The ML-estimated band gap energy associated with the sodium calcium tantalum oxide Na2CaTa2O7 is 3.86 electronvolts.
We take the ML-estimated E_g of NaSbSe1.99S0.01 to be 1.0 eV.
"Ge0.2Te0.13Pb0.8Se0.87","ML-estimated band-gap energy","0.22 eV"
Right, the ML-estimated band gap of Nb7H7S4NO2 is 1.2 eV.
Typical ML-estimated fundamental band gap of CsGe0.81Sn0.19Br3: 2.39 electron-volts
Answer: the room-temperature ML-estimated energy gap of WO2.8F0.2 is 3.85 eV.
Subject: the silver zinc indium selenide AgZn2InSe4 ML-estimated E_g
Hi, the value is 1.21 eV.
Just to confirm, the room-temperature ML-estimated bandgap of SnBi2.01Sb1.99Se7 is 0.46 eV.